Surrogate-model predictions

Compound; Theory; Remark; Work of separation [J m⁻²]
ZnGa₂O₄(001) (spinel structure) with a Li(110) overlayer; surrogate r2SCAN+rVV10; this method failed a lab check: a work of adhesion's change between two substrates; 2.09
tetragonal Tb₂O₂Te(103) with a cubic PrH₂(110) overlayer; surrogate r2SCAN+rVV10; this method failed a lab check: work of separation; 1.35
cubic ZnSe(110) with a tetragonal Cr₅B₃(101) overlayer; surrogate r2SCAN+rVV10; this method failed a lab check: work of separation; 2.11
F-43m TaRuSb(110) on I-42d AgGaTe2(110); surrogate r2SCAN+rVV10; -; 1.98
rhombohedral MgAl₂Se₄(0001) with a cubic CuAu₃(110) overlayer; surrogate r2SCAN+rVV10; this method failed a lab check: work of separation; 0.55
monoclinic Pt₅Se₄(001) with an orthorhombic ZrSi₂(010) overlayer; surrogate r2SCAN+rVV10; -; 2.64
cubic LuNiSb(110) with a cubic YNi₂(110) overlayer; surrogate r2SCAN+rVV10; this method failed a lab check: work of separation; 2.82
Pmmn CuTe(001) on Pnma SrCaSi(001); surrogate r2SCAN+rVV10; this method failed a lab check: work of separation; 1.08
R-3m RbHoSe2(10-14) on Pnna BiNbO4(010); surrogate r2SCAN+rVV10; -; 0.53
cubic InTe(100) with a cubic Pd₁₃Te₃(100) overlayer; surrogate r2SCAN+rVV10; -; 1.76
orthorhombic Co₂Si(100) with a hexagonal La₁₀Si₈O₃(10-10) overlayer; surrogate r2SCAN+rVV10; -; 3.92
Ta-terminated TaN(0001) (tungsten carbide structure) with a CuZn(110) overlayer; surrogate r2SCAN+rVV10; this method has passed no lab check, and failed one on pairs that react; 4.28
orthorhombic CuSe₂(101) with a tetragonal HfSiS(001) overlayer; surrogate r2SCAN+rVV10; -; 0.3
Pnma CoB(210) on Pm-3m HoTl(110); surrogate r2SCAN+rVV10; -; 2.97
Sr-terminated SrSnO₃(010) (orthorhombic perovskite structure) with an Au(001) overlayer; surrogate r2SCAN+rVV10; this method failed a lab check: a work of adhesion's change between two substrates; 0.96
NiSi(011) (MnP structure) with a Ca(111) overlayer; surrogate r2SCAN+rVV10; this method has passed no lab check, and failed one on pairs that react; 2.65
tetragonal BaZrN₂(001) with a hexagonal BN(0001) overlayer; surrogate r2SCAN+rVV10; -; 0.43
Ta₂B(101) (CuAl2 structure) with a Ga(010) overlayer; surrogate r2SCAN+rVV10; this method has passed no lab check, and failed one on pairs that react; 3.77
hexagonal TaSi₂(10-10) with a tetragonal FeNi(101) overlayer; surrogate r2SCAN+rVV10; -; 3.96
MgB₂(10−11) (aluminium diboride structure) with an Ir(111) overlayer; surrogate r2SCAN+rVV10; this method has passed no lab check, and failed one on pairs that react; 3.91
P63/mmc Na3Sb(10-10) on P-3m1 La2O3(0001); surrogate r2SCAN+rVV10; -; 0.47
C2/m TaSb2(20-1) on P21/c NdSe2(100); surrogate r2SCAN+rVV10; this method failed a lab check: work of separation; 0.61
cubic YMg(110) with a cubic LaZn(111) overlayer; surrogate r2SCAN+rVV10; -; 1.86
cubic InP(110) with an orthorhombic GeS(001) overlayer; surrogate r2SCAN+rVV10; -; 0.45
monoclinic Ca₃V₂O₈(11-2) with a trigonal Ta₂C(0001) overlayer; surrogate r2SCAN+rVV10; this method failed a lab check: work of separation; 2.32
tetragonal MgGeAs₂(110) with a trigonal CaCd₂P₂(10-11) overlayer; surrogate r2SCAN+rVV10; -; 0.56
Cmcm Zr3AlN(010) on F-43m ThNiSn(110); surrogate r2SCAN+rVV10; this method failed a lab check: work of separation; 3.28
orthorhombic BaZnOS(010) with an orthorhombic SrSn(001) overlayer; surrogate r2SCAN+rVV10; this method failed a lab check: work of separation; 0.75
cubic BeS(110) with an orthorhombic Ag₂BaSnS₄(001) overlayer; surrogate r2SCAN+rVV10; -; 0.34
monoclinic Te₂O₅(100) with a rhombohedral Al₂O₃(0001) overlayer; surrogate r2SCAN+rVV10; -; 1.45
tetragonal ZnSiAs₂(101) with a tetragonal Sr₂ZnN₂(110) overlayer; surrogate r2SCAN+rVV10; -; 0.87
Pb(111) on MoN(10−11) (δ-MoN structure); surrogate r2SCAN+rVV10; this method has passed no lab check, and failed one on pairs that react; 1.65